Machine-learning estimates, not calculations

estimated r2SCAN+rVV10 gives Cu2CdSnS4 (001) [I-42m] covered by InGaSb2 (001) [P-4m2] [zincblende (100)] an interface separation energy of 0.52 J m-2.
estimated r2SCAN+rVV10 gives Pm-3m LaMg(110) on Pmc21 InGaN2(010) [wurtzite (10-10)] (remark: this method failed a lab check: work of separation) an interface separation energy of 3.07 J m-2.
estimated r2SCAN+rVV10 gives Pm-3m MgPd(100) on Im-3m Nb(111) an interface separation energy of 3.88 J m-2.
estimated r2SCAN+rVV10 gives Zr (0001) [P63/mmc] covered by ScRh3 (100) [Pm-3m] an interface separation energy of 5.95 J m-2.
estimated r2SCAN+rVV10 predicts that SrPd2 (100) [Fd-3m] covered by NiB (110) [Cmcm] has an interface separation energy of 2.79 J m-2.
estimated r2SCAN+rVV10 gives P63/mmc Ru(10-10) on I4/mmm Li2CN2(101) (remark: this method failed a lab check: work of separation) an interface separation energy of 0.95 J m-2.
estimated r2SCAN+rVV10 predicts that GeTe (110) [Fm-3m] covered by MoP2 (010) [Cmc21] (remark: this method failed a lab check: work of separation) has an interface separation energy of 0.57 J m-2.
estimated r2SCAN+rVV10 predicts that P63mc ZnO(10-10) on R-3m ScAlCO(01-12) has an interface separation energy of 1.58 J m-2.